Predictions of a model fitted to DFT for known or invented materials:

Formula & Symmetry & Theory & 11 component of the elastic stiffness tensor in Voigt notation [GPa] \\
\hline
Ir2GeCo & Pmc21 & ML-r2SCAN meta-GGA & 376 \\